These calculated values have been blurred a little, so none is exact

The Lu_Hf-V_O complex in monoclinic HfO2 in P21/c was studied in approximate HSE06 (remark: at or just beyond a band edge in HSE06), where its transition level for -2/-3 relative to the VBM equals 6.08 eV.

The Be_Si-Be_Si complex in 4H-SiC was studied in approximate HSE06 (remark: Be_Si–Be_Si(0) may not be converged; Be_Si–Be_Si can rearrange into a lower defect), where its depth of the 0/-1 level below the CBM equals 3.13 eV.